{"formula": "nickel hafnium oxide NiHf11O24", "sg": "P-1, #2", "xc": "ML-r²SCAN", "hole mass [m_e]": 3.4}
{"formula": "Rb3MnOF5", "sg": "I4mm, #107", "xc": "ML-HSE", "estimated band gap [eV]": 3.73}
{"formula": "strontium iridium nitride Sr24IrN15", "sg": "R-3, #148", "case": "(11-26)-oriented surface", "xc": "ML-r²SCAN", "surface energy [J/m2]": 0.62}
{"formula": "strontium tin telluride Sr2SnTe3", "sg": "Cm, #8", "xc": "ML-r2SCAN+rVV10", "mean electron mass [m_e]": 0.274}